Machine-learning estimates, not calculations

We ran surrogate r2SCAN+rVV10 on hexagonal YSi₂(101̄0) grown on trigonal Te(101̄0) (remark: this method failed a lab check: work of separation) and found that its work of separation W_sep is 0.63 J m-2. We ran surrogate r2SCAN+rVV10 on Cu3Au(111) on KCl(001) (rock salt structure) (remark: this method failed a lab check: a work of adhesion's change between two substrates) and found that its work of separation W_sep is 0.39 J m-2. We ran surrogate r2SCAN+rVV10 on cubic VIr₃(100) grown on cubic Cu₃NbS₄(100) (remark: this method failed a lab check: work of separation) and found that its work of separation W_sep is 2.45 J m-2. When cubic Au(111) grown on cubic ThN(100) is calculated with surrogate r2SCAN+rVV10, the work of separation W_sep is 2.65 J m-2. We ran surrogate r2SCAN+rVV10 on K(110) on O-ended PtCoO2(0001) (delafossite structure) (remark: this method has passed no lab check, and failed one on pairs that react) and found that its work of separation W_sep is 2.74 J m-2. We ran surrogate r2SCAN+rVV10 on I4/m Nb5Se4(100) on P63/mmc Tc(0001) and found that its work of separation W_sep is 1.69 J m-2. When hexagonal YCo₅(101̄0) grown on trigonal Ta₂N(101̄0) is calculated with surrogate r2SCAN+rVV10, the work of separation W_sep is 4.39 J m-2. We ran surrogate r2SCAN+rVV10 on I4/mcm V5Si3(110) on Fd-3m HfMo2(110) and found that its work of separation W_sep is 4.78 J m-2. When F-43m InP(110) on Fm-3m Li2Te(110) is calculated with surrogate r2SCAN+rVV10, the work of separation W_sep is 0.46 J m-2. We ran surrogate r2SCAN+rVV10 on W5Si3-structured W₅Si₃(101) covered by Au(001) (remark: this method has passed no lab check, and failed one on pairs that react) and found that its work of separation W_sep is 3.05 J m-2. When P42/n Zr3Ge(100) on C2/c Cu6Sn5(001) is calculated with surrogate r2SCAN+rVV10, the work of separation W_sep is 3.04 J m-2. We ran surrogate r2SCAN+rVV10 on hexagonal Tc(101̄1) grown on cubic Ag(111) and found that its work of separation W_sep is 3.13 J m-2.